Predictions of a model fitted to DFT.

- Al3Ta electrode on SiO2: ML-r²SCAN (remark: a learned potential made the glass) unrelaxed work of adhesion 0.8 J/m^2
- Ag3Ta electrode on Al2O3: ML-r²SCAN (remark: a learned potential made the glass) unrelaxed work of adhesion 0.7 J/m^2
- crystalline W3MoC4 electrode on HfO2: ML-r²SCAN (remark: a learned potential made the glass) unrelaxed work of adhesion 1.6 J/m^2
- crystalline Mo3TaN4 on amorphous Al2O3 with 2 O/nm² between them: ML-r²SCAN (remark: a learned potential made the glass) unrelaxed work of adhesion 2.8 J/m^2
- Co3Mn electrode on HfSiO4: ML-r²SCAN (remark: a learned potential made the glass) unrelaxed work of adhesion 1.3 J/m^2
- Al3Pb electrode on Al2O3: ML-r²SCAN (remark: a learned potential made the glass) unrelaxed work of adhesion 1.1 J/m^2
- Pt3Cr electrode on ZrO2: ML-r²SCAN (remark: a learned potential made the glass) unrelaxed work of adhesion 2.1 J/m^2
- Ag3Ru electrode on Al2O3, with 2 interfacial O atoms per nm²: ML-r²SCAN (remark: a learned potential made the glass) unrelaxed work of adhesion 1.5 J/m^2
- crystalline Nb3ZrN4 on amorphous ZrO2: ML-r²SCAN (remark: a learned potential made the glass) unrelaxed work of adhesion 2.3 J/m^2
- La3Si electrode on SiO2: ML-r²SCAN (remark: a learned potential made the glass) unrelaxed work of adhesion 2.7 J/m^2
- largely disordered IrPb on amorphous HfO2: ML-r²SCAN (remark: a learned potential made the glass) unrelaxed work of adhesion 0.6 J/m^2
- BiN electrode on ZrO2: ML-r²SCAN (remark: a learned potential made the glass) unrelaxed work of adhesion 0.9 J/m^2
- PbPt electrode on ZrO2: ML-r²SCAN (remark: a learned potential made the glass) unrelaxed work of adhesion 0.3 J/m^2
- largely disordered PdMo electrode on HfO2: ML-r²SCAN (remark: a learned potential made the glass) unrelaxed work of adhesion 2.4 J/m^2
- crystalline IrZn electrode on SiO2: ML-r²SCAN (remark: a learned potential made the glass) unrelaxed work of adhesion 0.6 J/m^2
- CaSi3 electrode on Al2O3: ML-r²SCAN (remark: a learned potential made the glass) unrelaxed work of adhesion 1.7 J/m^2
- crystalline Ru3Ir electrode on HfSiO4, with 7 interfacial O atoms per nm²: ML-r²SCAN (remark: a learned potential made the glass) unrelaxed work of adhesion 0.8 J/m^2
- BaNi electrode on ZrO2: ML-r²SCAN (remark: a learned potential made the glass) unrelaxed work of adhesion 2.4 J/m^2
- crystalline ScVN2 electrode on Al2O3: ML-r²SCAN (remark: a learned potential made the glass) unrelaxed work of adhesion 1.4 J/m^2
- crystalline Ti3AlN4 electrode on HfSiO4: ML-r²SCAN (remark: a learned potential made the glass) unrelaxed work of adhesion 1.2 J/m^2
- largely disordered Sr3Al electrode on ZrO2, with 7 interfacial O atoms per nm²: ML-r²SCAN (remark: a learned potential made the glass) unrelaxed work of adhesion 3.3 J/m^2
- crystalline NbHfN2 electrode on ZrO2: ML-r²SCAN (remark: a learned potential made the glass) unrelaxed work of adhesion 2.2 J/m^2
- Re3Mg on amorphous ZrO2: ML-r²SCAN (remark: a learned potential made the glass) unrelaxed work of adhesion 2.6 J/m^2
- crystalline Mo3AlC4 electrode on SiO2: ML-r²SCAN (remark: a learned potential made the glass) unrelaxed work of adhesion 0.9 J/m^2